Approximate values from a learned model for materials that may not exist (not first-principles results).

Within ML-HSE06, LaSeCl in I4cm, No. 108 is found to have an estimated band gap of 2.61 eV.
C6H7N3OS in P-1, No. 2 was studied in ML-HSE06, where its estimated band gap equals 3.73 eV.
Within ML-HSE06, NbTl2VWO4F6 in P1 is found to have an estimated band gap of 2.33 eV.
Mn3Cr4In6Ga11O36 in P321, No. 150 was studied in ML-HSE06, where its estimated band gap equals 2.81 eV.
Within ML-HSE06, Cu8OS5 in F-43m, No. 216 is found to have an estimated band gap of 0.00 eV.
CsAsO3 in Pbcm was studied in ML-HSE06, where its estimated band gap equals 5.53 eV.
(Sb4SePo2)(Sb4Po3) in P1, No. 1 was studied in ML-HSE06, where its estimated band gap equals 0.03 eV.
Nb2Cr4Ge2SeSO10 in Pm was studied in ML-DD-r2SCANH with spin-orbit coupling, where its estimated band gap equals 1.54 eV.
Within ML-HSE06, Li4Mg2Mn5VO16 in C2/m, No. 12 is found to have an estimated band gap of 2.38 eV.
BiInSe2 in P21/m was studied in ML-HSE06, where its estimated band gap equals 0.24 eV.
P6O13 in C2/m was studied in ML-HSE06, where its estimated band gap equals 6.34 eV.
KGd(PO4)2·H2O in P2_1/c, No. 14 was studied in ML-HSE06, where its estimated band gap equals 7.28 eV.